These calculated values have been blurred a little, so none is exact

approximate HSE06 run on hexagonal La2O3 (P-3m1), Ge on the La site next to the O vacancy finished: pair binding energy at total charge +3 = 0.94 eV
approximate HSE06 run on zinc-blende GaAs (F-43m), nearest-neighbor pair of zinc on the gallium site and arsenic on the gallium site finished: energy lowering upon pairing, As_Ga(+2) + Zn_Ga(-1) → As_Ga–Zn_Ga(+1) = 0.06 eV
approximate HSE06 run on c-Si, C on Si's site next to Sn on Si's site finished: binding energy for E_F pinned at the conduction band's bottom = 0.51 eV
approximate HSE06 run on zinc-blende InP, Se on P's site next to interstitial H finished: complex binding energy with E_F at the valence band's top = -0.26 eV
approximate HSE06 run on rutile TiO2, F on O's site next to F on O's site (remark: sensitive to the host's soft mode) finished: fixed-charge binding energy for F_O(+1) + F_O(+1) → F_O–F_O(+2) = -0.06 eV
approximate HSE06 run on zinc-blende GaP (F-43m), first-neighbour pair formed by H at an interstitial site and S occupying one P site finished: pair binding energy (S_P(+1) + H_i(-1) → S_P–H_i(0)) = 1.29 eV
approximate HSE06 run on Cu2O (Pn-3m), N at an O site paired with a missing O atom finished: binding energy (positive if they attract) (N_O(-1) + v_O(0) → N_O–v_O(-1)) = 0.67 eV
approximate HSE06 run on monoclinic HfO2, complex of a W atom occupying a Hf site and an extra, interstitial H atom (remark: some electrons of W_Hf–H_i(-3) may be the host's own; some electrons of W_Hf(-3) may be the host's own) finished: binding energy (positive if they attract) (Fermi level at the conduction band's bottom) = 0 eV
approximate HSE06 run on SiGe, ordered as zinc blende (the real alloy is random), P at a Ge site next to P at a Si site (remark: P_Ge–P_Si can rearrange into a lower defect; P_Si(+1) can rearrange into a lower defect) finished: binding energy for E_F pinned at the conduction band's bottom = 0.43 eV
approximate HSE06 run on monoclinic ZrO2, N replacing an O atom beside Cl replacing an O atom (remark: the host may rearrange around Cl_O–N_O(+2)) finished: pair binding energy (Cl_O(+1) + N_O(+1) → Cl_O–N_O(+2)) = 0.16 eV
approximate HSE06 run on diamond-cubic Ge (Fd-3m), single H interstitial next to N occupying one Ge site finished: neutral-state association energy = 2.73 eV
approximate HSE06 run on ZrSiO4 (I41/amd), La on Zr's site next to P on Si's site finished: binding energy (positive if they attract) (La_Zr(-1) + P_Si(-1) → La_Zr–P_Si(-2)) = -0.04 eV
approximate HSE06 run on sapphire (Al2O3), nearest-neighbor pair of an O interstitial and Ge in place of one Al atom finished: stabilization energy of the pair in Ge_Al(+1) + O_i(-2) → Ge_Al–O_i(-1) = 0.64 eV
approximate HSE06 run on diamond, Ge on C's site next to Sn on C's site (remark: Ge_C–Sn_C(+1) may not be converged) finished: binding energy for Ge_C(0) + Sn_C(0) + h⁺ → Ge_C–Sn_C(+1) = -2.07 eV
approximate HSE06 run on wurtzite GaN, vacancy on the Ga sublattice adjacent to Cd at a site normally held by Ga (remark: Cd_Ga–v_Ga(+1) can rearrange into a lower defect; the host may rearrange around Cd_Ga–v_Ga(+1); Cd_Ga–v_Ga can rearrange into a lower defect) finished: binding energy associated with Cd_Ga(0) + v_Ga(+1) → Cd_Ga–v_Ga(+1) = 2.56 eV
approximate HSE06 run on sinoite (Si2N2O), B_Si substitutional defect paired with the N-on-O substitution at nearest-neighbour distance finished: binding energy for B_Si(0) + N_O(+1) → B_Si–N_O(+1) = 1.53 eV